Formula; Symmetry; Method; G [GPa]
ClNi3O6; Cm, no. 8; ML-DFT (r2SCAN); 50